{"formula": "W12V3Be2Ta5", "sg": "P4mm", "xc": "ML-DFT-r2SCAN", "rms band velocity at the Fermi level [×10⁵ m/s]": 5.34}
{"formula": "Ga2Co2Gd", "sg": "P21/c", "xc": "ML-DFT-r2SCAN", "rms band velocity at the Fermi level [×10⁵ m/s]": 2.02}
{"formula": "Y4Ru5In", "sg": "P4/mmm", "xc": "ML-DFT-r2SCAN", "rms band velocity at the Fermi level [×10⁵ m/s]": 5.57}
{"formula": "SnSc3N", "sg": "Pm-3m", "xc": "ML-DFT-r2SCAN", "rms band velocity at the Fermi level [×10⁵ m/s]": 3.95}
{"formula": "Au4Zn2AlSn", "sg": "R-3m", "xc": "ML-DFT-r2SCAN", "rms band velocity at the Fermi level [×10⁵ m/s]": 11.9}
{"formula": "Ca11Ga", "sg": "Cmmm", "xc": "ML-DFT-r2SCAN", "rms band velocity at the Fermi level [×10⁵ m/s]": 3.38}
{"formula": "Ca2Zn6Ag2Pd3Rh2", "sg": "Pmm2", "xc": "ML-DFT-r2SCAN", "rms band velocity at the Fermi level [×10⁵ m/s]": 6.55}
{"formula": "In4Mg3Mo2", "sg": "Cmce", "xc": "ML-DFT-r2SCAN", "rms band velocity at the Fermi level [×10⁵ m/s]": 3.93}
{"formula": "PtLaW3N", "sg": "P213", "xc": "ML-DFT-r2SCAN", "rms band velocity at the Fermi level [×10⁵ m/s]": 1.94}
{"formula": "Zn2ScSb", "sg": "Cmcm", "xc": "ML-DFT-r2SCAN", "rms band velocity at the Fermi level [×10⁵ m/s]": 5.77}
{"formula": "Pd2Sr3As3", "sg": "Cmcm", "xc": "ML-r2SCAN+rVV10", "rms band velocity at the Fermi level [×10⁵ m/s]": 4.36}
{"formula": "RuMn2Te", "sg": "R3m", "xc": "ML-DFT-r2SCAN", "rms band velocity at the Fermi level [×10⁵ m/s]": 2.74}
{"formula": "LuTbN", "sg": "C2/m", "xc": "ML-DFT-r2SCAN", "rms band velocity at the Fermi level [×10⁵ m/s]": 3.28}
{"formula": "GaIn2ZrSe3", "sg": "P-3m1", "xc": "ML-r2SCAN+rVV10", "rms band velocity at the Fermi level [×10⁵ m/s]": 5.69}
{"formula": "CaPt4Mg6", "sg": "P-6m2", "xc": "ML-DFT-r2SCAN", "rms band velocity at the Fermi level [×10⁵ m/s]": 6.55}
{"formula": "Nb2ZrSi", "sg": "Cmcm", "xc": "ML-DFT-r2SCAN", "rms band velocity at the Fermi level [×10⁵ m/s]": 3.60}
{"formula": "Au2Ru", "sg": "I41/amd", "xc": "ML-DFT-r2SCAN", "rms band velocity at the Fermi level [×10⁵ m/s]": 4.33}
{"formula": "Nb2YCaGe6", "sg": "P-1", "xc": "ML-DFT-r2SCAN", "rms band velocity at the Fermi level [×10⁵ m/s]": 3.75}
{"formula": "La2NiIn", "sg": "P4/mmm", "xc": "ML-DFT-r2SCAN", "rms band velocity at the Fermi level [×10⁵ m/s]": 4.89}
{"formula": "IrRh3Ca2Sb4", "sg": "P-4m2", "xc": "ML-DFT-r2SCAN", "rms band velocity at the Fermi level [×10⁵ m/s]": 5.08}
{"formula": "Ga5Pt4Hg2", "sg": "Fmmm", "xc": "ML-DFT-r2SCAN", "rms band velocity at the Fermi level [×10⁵ m/s]": 7.29}
{"formula": "ZrSc2W", "sg": "P4/mmm", "xc": "ML-DFT-r2SCAN", "rms band velocity at the Fermi level [×10⁵ m/s]": 3.32}
{"formula": "AuZnSr6", "sg": "I4/mmm", "xc": "ML-DFT-r2SCAN", "rms band velocity at the Fermi level [×10⁵ m/s]": 4.24}
{"formula": "PtRu2Nb4", "sg": "Fdd2", "xc": "ML-DFT-r2SCAN", "rms band velocity at the Fermi level [×10⁵ m/s]": 2.80}